## Mg3N4U in I4/mmm, no. 139, (001) slab
ML-r²SCAN results
ionization potential (IP): 3.66 eV

## AlRbSe2 in I-42d, no. 122, Cl_Se defect
ML-HSE results
remark: further charges may be stable
ε(+/0) − Ev: 2.92 eV

## GaLiMgTe3 in C222_1, no. 20, V_Li⁰ defect, at the Li-rich extreme
ML-r²SCAN results
formation energy E_f: 2.62 eV

## bismuthyl fluoride in P4/nmm, no. 129, V_Bi defect, defect formation energy minimized over growth conditions
ML-r2SCAN+rVV10 with HSE06 band edges results
remark: further charges may be stable
defect formation energy E^f for a mid-gap Fermi level: 1.72 eV